Estimated by a model fitted to DFT

The nearest-neighbour configuration of the Re_Ga substitutional defect and the Li interstitial in zinc-blende GaAs was studied in ML-HSE06, where its binding energy (positive if they attract) (Re_Ga(-1) + Li_i(+1) → Re_Ga–Li_i(0)) equals 0.49 eV. The 1NN complex of one Ti atom in place of a host Ga atom with interstitial Be in β-Ga2O3 in C2/m was studied in ML-HSE06, where its energy released by the reaction Ti_Ga(0) + Be_i(0) → Ti_Ga–Be_i(0) equals 0.09 eV.